Approximate values: calculated results with some random noise added.

The approximate HSE prediction for the migration barrier height along [0 0 1] of migration of the Y<sub>Zr</sub>–V<sub>Zr</sub> pair in monoclinic ZrO<sub>2</sub> (5- charge state) (remark: The guest and the vacancy have formal charges of one sign, so they may repel, and be kept together only by the definition) is 2.5 eV.
Property: diffusional activation energy; system: migration of the Ag<sub>W</sub>–V<sub>W</sub> pair in bcc W; approximate r²SCAN value: 4.77 eV.
Approximate HSE predicts the charge-state transition level (0/−) under the CBM for Mg on Hf's site next to Ta on Hf's site in HfZrO4 (Pc, an ordered alloy) to be about 4.9 eV.
With approximate r2SCAN+rVV10 with HSE06 band edges, the conduction band lineup (GeSe measured from SnSe<sub>2</sub>) for a germanium selenide/tin diselenide van der Waals heterostructure (remark: unreliable, as it has next to no gap) is about 1.26 eV.
With approximate r²SCAN, the ΔE<sub>m</sub> for 3D migration for Ti migration by the vacancy mechanism in CdTe (F-43m, zinc-blende, on Cd's site, paired with a vacancy of Cd, charge 0) is about 1.77 eV.
